These calculated values have been blurred a little, so none is exact

Crystal	Space group	System	Functional	Remark	3D migration energy barrier E_m [eV]
rock-salt titanium monocarbide	No. 225	diffusion of the Ta_{Ti}-V_{Ti} complex	approximate r2SCAN	The search reached its limit of time before it had tried every likely hop, so a lower path is likelier than usual; The C atoms round a vacancy of Ti can bond to each other in many ways, of which a search meets only some	6.85